Values estimated by a neural network (not simulated directly)

With ML-r2SCAN+rVV10 and r2SCAN, we obtain for triclinic NaH₂S₃ (P1) an electron-polaron binding energy Eb of 75 meV. Calculations on HoWO4Br (C2/m) with ML-r2SCAN yield an electron-polaron binding energy Eb of 171 meV. With ML-r2SCAN+rVV10 and r2SCAN, we obtain for Bi2Te2S (Pnma) an electron-polaron binding energy Eb of 10 meV. Calculations on monoclinic Ba₂In₂O₅ (C2/m) with ML-r2SCAN yield an electron-polaron binding energy Eb of 88 meV. Calculations on orthorhombic Ca₂Sb₄Te₃I₄ (Pnma) with ML-r2SCAN+rVV10 and r2SCAN yield an electron-polaron binding energy Eb of 21 meV. Calculations on NBi3O6 (R-3) with ML-r2SCAN yield an electron-polaron binding energy Eb of 172 meV. With ML-r2SCAN, we obtain for monoclinic Gd₁₅Ti₉O₄₀ (Pm) an electron-polaron binding energy Eb of 262 meV. Calculations on monoclinic Sr₄NiTe₂Pd₂O₁₆ (Cm) with ML-r2SCAN yield an electron-polaron binding energy Eb of 197 meV. With ML-r2SCAN, we obtain for monoclinic MgAl₂SiO₆ (C2) an electron-polaron binding energy Eb of 167 meV. With ML-r2SCAN+rVV10 and r2SCAN, we obtain for triclinic Ga₇AlP₈ (P1) an electron-polaron binding energy Eb of 11 meV. Calculations on monoclinic Pb(OK)Cl (C2/m) with ML-r2SCAN+rVV10 and r2SCAN yield an electron-polaron binding energy Eb of 95 meV. With ML-r2SCAN, we obtain for monoclinic BaAl₂SiO₆ (Cc) an electron-polaron binding energy Eb of 154 meV.